crystal	theory	work of separation without relaxation [J m-2]
ML MoSi<sub>2</sub>N<sub>4</sub> supported on TiSe<sub>2</sub>	ML-r2SCAN+rVV10	0.29
ML MoSSe (S side down) supported on Hf(10-10)	ML-r2SCAN+rVV10	4.08
monolayer phosphorene on Os(0001)	ML-r2SCAN+rVV10	3.72
monolayer BiOBr on Tl(10-10)	ML-r2SCAN+rVV10	0.31
ML α-In<sub>2</sub>Se<sub>3</sub> (octahedral In down) supported on Bi(01-12)	ML-r2SCAN+rVV10	0.38
ML WSSe (Se side down) supported on Ag(111)	ML-r2SCAN+rVV10	0.61
ML PdSe<sub>2</sub> supported on MoSi<sub>2</sub>(110)	ML-r2SCAN+rVV10	2.11
ML ZrS<sub>2</sub> supported on Cr(110)	ML-r2SCAN+rVV10	2.90
ML SnO supported on Fe(110)	ML-r2SCAN+rVV10	1.72
monolayer InSe on Cu(110)	ML-r2SCAN+rVV10	0.86
ML GaTe supported on NiSi<sub>2</sub>(110)	ML-r2SCAN+rVV10	0.34
ML MoS<sub>2</sub> supported on Ru(10-10)	ML-r2SCAN+rVV10	1.84
ML BiOCl supported on Zn(10-10)	ML-r2SCAN+rVV10	0.27
ML Bi<sub>2</sub>Se<sub>3</sub> supported on Bi(0001)	ML-r2SCAN+rVV10	0.34
ML BiOI supported on RuO<sub>2</sub>(110)	ML-r2SCAN+rVV10	0.39
ML TiS<sub>3</sub> supported on WSi<sub>2</sub>(110)	ML-r2SCAN+rVV10	1.90
ML Sb<sub>2</sub>Te<sub>3</sub> supported on TiTe<sub>2</sub>	ML-r2SCAN+rVV10	0.26
ML h-BN supported on Ni(111)	ML-r2SCAN+rVV10	0.79
ML BiOBr supported on graphite	ML-r2SCAN+rVV10	0.26
ML SnSe<sub>2</sub> supported on NiSi<sub>2</sub>(111)	ML-r2SCAN+rVV10	0.91
monolayer HfS2 on Hf(0001)	ML-r2SCAN+rVV10	2.71
monolayer GaTe on Ag(110)	ML-r2SCAN+rVV10	0.64
monolayer ZrSe2 on Ir(111)	ML-r2SCAN+rVV10	1.40
monolayer PtS2 on Ir(110)	ML-r2SCAN+rVV10	2.30
ML MoSSe (Se side down) supported on NbS<sub>2</sub>	ML-r2SCAN+rVV10	0.36
monolayer PdSe2 on Cu3Au(111)	ML-r2SCAN+rVV10	1.46
ML MoSSe (Se side down) supported on Sn(100)	ML-r2SCAN+rVV10	0.41
monolayer α-In2Se3 (octahedral In down) on NbN(100)	ML-r2SCAN+rVV10	1.88
ML PtS<sub>2</sub> supported on Nb(110)	ML-r2SCAN+rVV10	5.05
monolayer WSSe (Se side down) on Tl(0001)	ML-r2SCAN+rVV10	0.41
monolayer BiOI on Ag(111)	ML-r2SCAN+rVV10	0.47
ML ZrS<sub>2</sub> supported on Sb(0001)	ML-r2SCAN+rVV10	0.28